Yb5GeS5 [C2/m] by ML-r2SCAN+rVV10 → imaginary part of the interband dielectric function at 1.25 eV 4.21